Surrogate-model predictions

We ran ML-estimated DFT-r2SCAN on interstitial Ba (Baᵢ) diffusion in disilicon dinitride oxide in No. 36 (orthorhombic, q=+2) and found that its migration barrier is 1.37 eV.
When the complex formed by Ni at an interstitial site and a Hf dopant on a Mo site (Niᵢ–Hf_Mo) in 2H-molybdenum disulphide in No. 194 is calculated with estimated DFT-HSE06, the binding energy Eb for Hf_Mo²⁻ + Niᵢ⁺ → (Hf_Mo–Niᵢ)⁻ (positive means attraction) is 1.11 eV.
We ran surrogate DFT-HSE06 on La on Hf's site next to Si on Zr's site in HfZrO4 in Pc (an ordered alloy) (remark: shallow levels aren't counted) and found that its trap level Et − Ev (+/0) is 0.81 eV.
When the complex formed by a Ba dopant on a Si site and a B dopant on a C site (BaSi–BC) in 4H-silicon carbide is calculated with ML-estimated DFT-HSE06 (remark: shallow levels aren't counted), the trap level Et − Ev (3+/+) is 0.11 eV.